Machine-learning estimates, not calculations

{"compound": "ZnAl2O4(110) with a GaAs(110) overlayer", "method": "ML-r2SCAN+rVV10", "work of separation W_sep [J m⁻²]": 1.21}